Machine-learning estimates, not calculations

Within ML-estimated HSE06, Al at a Zr site paired with C in place of one Zr atom in monoclinic ZrO2 in P21/c is found to have a binding energy (attraction positive) for Al_Zr(-1) + C_Zr(0) → Al_Zr–C_Zr(-1) of 0.72 eV.
A V_O vacancy paired with a N atom at an interstitial site in baddeleyite-type HfO2 was studied in ML-estimated HSE06, where its binding energy of the pair in charge state -1 equals 3.81 eV.
The Ga interstitial next to Cu on the Ga sublattice in beta-Ga2O3 in C2/m was studied in ML-predicted HSE06, where its energy released by the reaction Cu_Ga(-2) + Ga_i(+3) → Cu_Ga–Ga_i(+1) equals 4 eV.
Substitutional Te on the C sublattice beside C in place of one Si atom in 4H-SiC was studied in surrogate HSE06, where its defect-pair binding energy for C_Si(0) + Te_C(+1) → C_Si–Te_C(+1) equals 1.99 eV.
Within surrogate HSE06, Sn occupying one Ga site directly beside one Mo atom in place of a host Ga atom in wurtzite GaN (remark: shallow levels aren't counted) is found to have a +3/+2 thermodynamic level (from VBM) of 1.05 eV.
Within surrogate HSE06, a complex of a Fe_Al substitution and substitutional Li on the Al sublattice in α-Al2O3 is found to have a binding energy with pair and constituents neutral of 1.25 eV.
Within surrogate HSE06, a nearest-neighbor pair of strontium in place of one germanium atom and an arsenic atom occupying a germanium site in rutile GeO2 is found to have a Fermi-level-dependent binding energy at the valence band's top of 0.05 eV.
Within ML-estimated HSE06, the Cu_i-Si_i pair in silicon is found to have a defect-pair binding energy for Cu_i(+1) + Si_i(+1) → Cu_i–Si_i(+2) of 0.35 eV.